Estimates, from a fitted model

Columns: ML-estimated Debye characteristic temperature [K]; ML-estimated formation enthalpy [eV/atom]; ML-estimated volume per atom [Å³]
RuRhBr6: 146, -0.53, 26.5
LaMoGe4: 296, -0.45, 19.35
Sr2TaAg11Sn2S14: 189, -0.62, 22.5
Al19.19Fe2In1.01: 453, -0.11, 16.34
Hf2.78Pd2In0.22: 219, -0.65, 18.75
monoclinic AsC2CaLiO6 [P21/c, #14]: 392, -2.0, 12.20
cubic EuRu2 [Fd-3m, #227]: 215, -0.13, 18.33
B3Sn: 595, 0.06, 11.96
Ce3Pd20As6: 226, -0.66, 16.59
Gd3Hg6Ge5: 186, -0.44, 22.0
FeSb: 315, -0.08, 17.70
NaMgP: 432, -0.77, 21.4
CuRh: 359, 0.03, 12.83
NiTmSO: 298, -2.2, 14.56
MgZn2Ti9: 423, -0.10, 17.01
Ta2Te: 207, -0.26, 21.1